Surrogate-model predictions

Crystal & Functional & Work of separation [J/m²] \\
\hline
P-3m1 Nd2O3 (0001) with a Fm-3m Rb2PtCl6 (111) overlayer & estimated r2SCAN+rVV10 & 0.87 \\